Na4Pa2GeTeWO15 [P-1] was studied in ML-r2SCAN, where its predicted min. direct gap equals 3.1 eV.
Within ML-r2SCAN+rVV10, N$_{8}$H$_{6}$S$_{2}$ [#14] is found to have a predicted min. direct gap of 4.3 eV.
Within ML-r2SCAN+rVV10, AlCd3Ag3SnSe2S6 [P21/c] is found to have a predicted min. direct gap of 1.0 eV.
Sr$_{6}$N$_{2}$Se$_{3}$ [#167] was studied in ML-r2SCAN+rVV10, where its predicted min. direct gap equals 1.8 eV.
KGa$_{2}$F$_{7}$ [#33] was studied in ML-r2SCAN+rVV10, where its predicted min. direct gap equals 6.1 eV.
Bi$_{2}$CoO$_{4}$ [#12] was studied in ML-r2SCAN+D4, where its predicted min. direct gap equals 1.3 eV.
C$_{13}$H$_{18}$F$_{2}$O$_{5}$ [#4] was studied in ML-r2SCAN+rVV10, where its predicted min. direct gap equals 4.5 eV.
Within ML-GW (G₀W₀@r2SCAN), Na$_{2}$SnTe$_{4}$ [#14] is found to have a predicted min. direct gap of 1.8 eV.
Ti$_{2}$Nb$_{2}$In$_{2}$CoAu$_{2}$O$_{17}$ [#12] was studied in ML-HSE06, where its predicted min. direct gap equals 2.1 eV.
Within ML-PBE0, Cs2KTa3O6(BO3)2 [Cm] is found to have a predicted min. direct gap of 5.2 eV.
Sr$_{4}$CaCo$_{3}$F$_{16}$ [#2] was studied in ML-r2SCAN, where its predicted min. direct gap equals 2.5 eV.
barium gallate [#14] was studied in ML-r2SCAN, where its predicted min. direct gap equals 3.7 eV.
Within ML-r2SCAN, calcium tellurate [#60] is found to have a predicted min. direct gap of 3.2 eV.
As2W3O14 [P-1] was studied in ML-HSE06, where its predicted min. direct gap equals 3.6 eV.
Zr$_{3}$Cu$_{6}$Ag$_{6}$Se$_{8}$S$_{4}$ [#42] was studied in ML-HSE06, where its predicted min. direct gap equals 1.9 eV.
SnIF [P4/nmm] was studied in ML-HSE06, where its predicted min. direct gap equals 2.6 eV.